Output of a DFT surrogate for possibly hypothetical materials.

Calculations on Y8Sb3Te2AsSe2 (space group P312) with ML-r2SCAN meta-GGA yield an imaginary part of the interband dielectric function at 5 eV of 8.9. With ML-r2SCAN meta-GGA, we obtain for Nb2AuGa3 (space group Cm) an imaginary part of the interband dielectric function at 5 eV of 13.4. With ML-r2SCAN meta-GGA, we obtain for CrNi2BeSe (space group P4/mmm) an imaginary part of the interband dielectric function at 5 eV of 6.39. With ML-r2SCAN meta-GGA, we obtain for Gd4AlC2Bi (space group P-6m2) an imaginary part of the interband dielectric function at 5 eV of 7.50.